Formula	Symmetry	System	Method	Remark	Result
crystalline W3Zr on amorphous ZrO2 with 4.5 O/nm² between them	-	-	ML-DFT-r2SCAN	a learned potential made the glass; this method failed a lab check	effective metal work function 3.88 eV
Ba$_4$ZnCuO$_6$	No. 135	-	ML-DFT-r2SCAN	-	electron effective mass 5.4 m₀
Ca3MgIn2Rh	P222	-	ML-DFT-r2SCAN	-	shear modulus of elasticity 21.3 GPa
amorphous Sc41Ta40Si19 oxide	-	-	ML-DFT-r2SCAN	a learned potential made the glass	E$_{form}$ -3.18 eV per atom
a-SiO$_2$-B$_2$O$_3$-HfO$_2$ (32.9 mol% HfO$_2$ and 22 mol% B$_2$O$_3$, balance SiO$_2$)	-	-	ML-r2SCAN+rVV10	a learned potential made the glass	Young's modulus (Y) 62 GPa
Sr$_3$In$_2$O$_6$	No. 139	migration of the oxygen vacancy, ion charge: -2, path: the easiest	ML-HSE06 on a learned potential's paths	-	barrier height for migration 0.45 eV
largely disordered NiSr/HfSiO$_4$ gate stack	-	-	ML-DFT-r2SCAN	a learned potential made the glass	work of adhesion W$_{ad}$ for rigid separation 2.58 J m⁻²
Lu2SiO5	C2/c	-	ML-DFT-r2SCAN	-	average LTC at 300 K excluding isotope scattering, from r2SCAN Boltzmann transport calculations 3.2 W m-1 K-1
cubic CsAu(100) covered by monoclinic InGa$_3$N$_4$(010) [wurtzite (11-20)]	-	-	ML-r2SCAN+rVV10	this method failed a lab check	interfacial work of separation 0.87 J m⁻²
Ca$_2$Rh$_6$As	No. 20	-	ML-DFT-r2SCAN	-	ΔH$_f$ -0.45 eV per atom
CrSbO$_3$	No. 217	-	ML-r2SCAN+rVV10	-	shear modulus of elasticity 54 GPa
MgRh2As	I4mm	-	ML-DFT-r2SCAN	-	bulk modulus B 152 GPa
Hf$_4$SnGe$_3$Te$_4$	No. 111	neutral vacancy on the tellurium sublattice (V$_{Te}$), Te-rich chemical potentials	ML-DFT-r2SCAN	-	formation energy E$_f$ 3.03 eV
BeZnSi$_2$P$_4$	No. 121	-	ML-evGW0	-	predicted energy band gap 1.86 eV
C9H14N2O2S2	P-1	-	ML-r2SCAN+rVV10	-	ΔH$_f$ -0.20 eV per atom
CuMg$_7$La$_8$F$_{40}$(110)	No. 2	-	ML-DFT-r2SCAN	-	surface energy σ 0.59 J m⁻²
C19H20O4	P1	-	ML-r2SCAN+rVV10	without LO-TO splitting	highest phonon wavenumber at q = 0 (without LO–TO splitting) 3156 cm-1
a-Zr$_{0.83}$Y$_{0.17}$O$_{1.915}$	-	-	ML-r2SCAN+rVV10	a learned potential made the glass	mass per unit volume 5.47 g/cc
orthorhombic FeP$_2$(101)/hexagonal MnTe(10$\bar{1}$0)	-	-	ML-r2SCAN+rVV10 with HSE06 band edges	-	valence band offset (film relative to the substrate) -0.54 eV
InAlAs$_2$(001) with a TaAl$_3$ overlayer	-	-	ML-DFT-r2SCAN	-	interfacial energy γ 1.15 J m⁻²
HfTiIr$_2$	No. 123	-	ML-DFT-r2SCAN	-	Drude plasma energy ħΩ_p 5.21 eV
LiRh$_2$Bi(100)	No. 225	-	ML-r2SCAN+rVV10	-	work function 3.85 eV
a-SiO$_2$-BaO-GeO$_2$ (36 mol% BaO and 22 mol% GeO$_2$, balance SiO$_2$)	-	-	ML-r2SCAN with HSE06's shift	a learned potential made the glass; this method failed a lab check	predicted E$_{Tauc}$ 5.44 eV
P63/mmc Nb2GaC(0001) on F-43m AlSb(111)A, fit 3	-	-	ML-r2SCAN+rVV10 with HSE06 band edges	this method failed a lab check	electron Schottky barrier 0.83 eV